Calculated results with some random noise added

Task: estimate the approximate HSE06 result for the Y_Hf-Cu_i pair in m-HfO2.
Answer: fixed-charge binding energy (q = 0) -0.15 eV

Task: estimate the approximate HSE06 result for one Hf atom in place of a host Al atom and the O_i defect on neighbouring sites in α-Al2O3.
Answer: binding energy (positive if they attract) (Hf_Al(+1) + O_i(-2) → Hf_Al–O_i(-1)) 2.15 eV